BaSnCl<sub>4</sub> [P2<sub>1</sub>/c] | ML-r2SCAN+rVV10 | estimated band-gap energy: 3.6 eV
MoO3 [I-42d], (100) surface | ML-DFT-r2SCAN | surface formation energy: 0.4 J m-2
GaTa<sub>3</sub>N<sub>6</sub> [Cmc2<sub>1</sub>] | ML-DFT-r2SCAN | m<sub>e</sub>*: 0.8 mₑ
ScHf<sub>3</sub>N<sub>4</sub> [C2/m] | ML-DFT-r2SCAN | electrical resistivity at 300 K: 14 μΩ·cm
Se in Co at 400 K | ML-DFT-r2SCAN | grain boundary segregation free energy: -0.8 eV
Fr<sub>2</sub>CsSb [Fm-3m] | ML-r2SCAN+rVV10 | m<sub>e</sub>*: 0.20 mₑ
4H SiC(0001)A on F-43m GaP(110) | ML-r2SCAN+rVV10 with HSE06 band edges | E<sub>v</sub>(SiC) - E<sub>v</sub>(GaP): -0.8 eV
K<sub>2</sub>BaSrH<sub>6</sub> [P2<sub>1</sub>/c] | ML-DD-RSH-CAM with spin-orbit coupling | estimated band-gap energy: 5.3 eV
amorphous Ga38As14S48 | ML-DFT-HSE06 (remark: a learned potential made the glass) | estimated gap without tail states: 2.7 eV
MnIr<sub>5</sub> [Cmmm] | ML-DFT-r2SCAN | bulk modulus K: 313 GPa
amorphous HfZnLaO<sub>x</sub> (Hf:Zn:La = 67:20:13) | ML-r2SCAN with HSE06's shift (remark: a learned potential made the glass; this method failed a lab check) | estimated E<sub>Tauc</sub>: 5.2 eV
Mg7Zn2As2Te6 [P-3m1] | ML-DFT-r2SCAN | ε<sub>elec</sub> from r2SCAN: 9
MnPd<sub>7</sub> [P-6m2] | ML-DFT-r2SCAN | estimated band-gap energy: 0.0 eV
Ag3BSe3 [P63/m], (10-12) surface | ML-DFT-r2SCAN | surface formation energy: 0.2 J m-2
In<sub>2</sub>SiO<sub>5</sub> (1 1 2) surface [I4<sub>1</sub>/amd] | ML-DFT-r2SCAN | IP: 7.1 eV
Na3Tl3CaI8 [R-3m] | ML-DFT-HSE06 | estimated band-gap energy: 3.6 eV
ErAuGe (1 1 0) surface [F-43m], from the bulk band edges | ML-DFT-r2SCAN (remark: 4f levels left out) | IP: 3.8 eV
Ca<sub>2</sub>Pt<sub>4</sub>GaAl<sub>3</sub> (1 1 4) surface [P-4m2] | ML-DFT-r2SCAN | surface formation energy: 1.2 J m-2
ScAsO<sub>3</sub> [R3c] | ML-DFT-r2SCAN | formation energy per atom: -2.5 eV atom⁻¹
Mg(OB)N [Cmc2<sub>1</sub>], temperature: 300 | ML-r2SCAN+rVV10 | isotope-pure κ<sub>ph</sub> at room temperature, averaged over directions (BTE, r2SCAN): 39 W/m-K
Ba<sub>3</sub>CuAgSb<sub>2</sub>P<sub>2</sub> [C2/m] | ML-r2SCAN+rVV10 | unscreened plasma frequency: 1.4 eV
amorphous Si-Y-Sr-O-N (cation ratio Si:Y:Sr = 50:27:23, N/(N+O) = 0.31) | ML-DFT-r2SCAN (remark: a learned potential made the glass) | ΔE<sub>f</sub>: -2.7 eV atom⁻¹
ZnMn<sub>2</sub>NiO<sub>6</sub> [C2/m] | ML-r2SCAN+U | shear modulus G: 50 GPa
Ca<sub>3</sub>Ni<sub>3</sub>PdO<sub>8</sub> [R-3m] | ML-DFT-HSE06 | formation energy per atom: -1.8 eV atom⁻¹
Hf15SnO32 [P1], (-121) surface | ML-DFT-r2SCAN | surface formation energy: 1.4 J m-2
CaTe(100)/Ba<sub>2</sub>SnO<sub>4</sub>(001) interface | ML-r2SCAN+rVV10 with HSE06 band edges | E<sub>v</sub>(CaTe) - E<sub>v</sub>(Ba<sub>2</sub>SnO<sub>4</sub>): 2.5 eV
CdB<sub>4</sub>P<sub>4</sub>S [R3m], point defect B<sub>Cd</sub> | ML-DFT-HSE06 (remark: further charges may be stable) | (+/0) charge transition level above the VBM: 1.5 eV
Sr<sub>2</sub>CaGeTe<sub>4</sub>Au<sub>4</sub>S<sub>4</sub> [P-1], T/K = 300 | ML-r2SCAN+rVV10 | isotopically pure κ<sub>ph</sub>: 0.4 W/m-K
CaSn<sub>0.75</sub>Ti<sub>0.25</sub>O<sub>3</sub>/K<sub>0.5</sub>Na<sub>0.5</sub>SbO<sub>3</sub> heterostructure, coherently strained to (001)-oriented LaGa<sub>0.75</sub>Sc<sub>0.25</sub>O<sub>3</sub> | an ML model of a dielectric-dependent hybrid + spin-orbit coupling (remark: this method failed a lab check) | E<sub>c</sub>(K<sub>0.5</sub>Na<sub>0.5</sub>SbO<sub>3</sub>) - E<sub>c</sub>(CaSn<sub>0.75</sub>Ti<sub>0.25</sub>O<sub>3</sub>): -3.2 eV
CuIn<sub>5</sub>S<sub>8</sub> thiospinel | ML-r2SCAN+rVV10 | effective hole mass: 1.9 mₑ
Cd(10-10)/GaSe monolayer junction | ML-r2SCAN+rVV10 | work per unit area to rigidly separate the interface: 0.3 J m-2
La<sub>3</sub>Y<sub>2</sub>Te [Immm] | ML-DFT-PBEsol | electrical resistivity at 300 K: 97 μΩ·cm